Machine-learning estimates, not calculations

Crystal & Symmetry & System & Functional & Result \\
\hline
2H-WSe2 & P63/mmc & Al on W's site next to S on Se's site & ML-estimated HSE & association energy (Al$_\text{W}^{-}$ + S$_\text{Se}^{0}$ ⇌ (Al$_\text{W}$–S$_\text{Se}$)$^{-}$, positive if bound) 0.17 eV \\
monoclinic zirconium oxide & - & interstitial Be atom paired with an interstitial C atom & surrogate HSE & association energy (Be$_\text{i}^{0}$ + C$_\text{i}^{2-}$ ⇌ (Be$_\text{i}$–C$_\text{i}$)$^{2-}$, positive if bound) 1.23 eV \\